# Learned estimates of DFT results (not simulated directly)

Q: What does ML-r²SCAN give for Sc₂YZn₄Ti₄ in Immm?
A: The imaginary part of the dielectric constant due to interband transitions at 0.75 eV is 44.1.

Task: estimate the ML-r²SCAN result for Sc₄AlSe₃ in Cmmm.
Answer: imaginary part of the dielectric constant due to interband transitions at 0.75 eV 22.5

Q: What does ML-r²SCAN give for HfIr₄Zn₂Mg in R-3m?
A: The imaginary part of the dielectric constant due to interband transitions at 0.75 eV is 23.0.

Q: What does ML-r²SCAN give for Mg₂Ta₃W₂ in C2/m?
A: The imaginary part of the dielectric constant due to interband transitions at 0.75 eV is 52.